Machine-learning estimates, not calculations

1. ThNi2(0001)/SnSe(100) [Pnma] junction: estimated r²SCAN+rVV10 (remark: this method failed a lab check: work of separation) work of separation 1.94 J/m²
2. Cu2ZnGeSe4(001)/CaZrO3(010) junction: estimated r²SCAN+rVV10 work of separation 0.92 J/m²
3. CaMnO3(010)/Si3Ge(110) [diamond structure (100)] junction: estimated r²SCAN+rVV10 work of separation 2.87 J/m²
4. Nb3Au(100)/Y3TaO7(010) junction: estimated r²SCAN+rVV10 (remark: this method failed a lab check: work of separation) work of separation 1.89 J/m²
5. MgTe(10-10)/Mg2PN3(100) junction: estimated r²SCAN+rVV10 work of separation 0.61 J/m²
6. Ba3SnO(110)/Hf5Te4(100) junction: estimated r²SCAN+rVV10 work of separation 0.57 J/m²
7. CoSi2(111)/PdCu3(110) junction: estimated r²SCAN+rVV10 work of separation 3.44 J/m²
8. Pt(100)/OsP2(101) junction: estimated r²SCAN+rVV10 (remark: this method failed a lab check: work of separation) work of separation 3.73 J/m²
9. P63/mmc Os(0001) on R-3c InF3(0001): estimated r²SCAN+rVV10 (remark: this method failed a lab check: work of separation) work of separation 1.2 J/m²
10. YB6(110)/CaZrO3(001) junction: estimated r²SCAN+rVV10 (remark: this method failed a lab check: work of separation) work of separation 2.03 J/m²
11. WB(001)/tetragonal MoO2(001) junction: estimated r²SCAN+rVV10 work of separation 2.14 J/m²
12. BaMg2P2(0001)/LiCl(100) junction: estimated r²SCAN+rVV10 work of separation 0.52 J/m²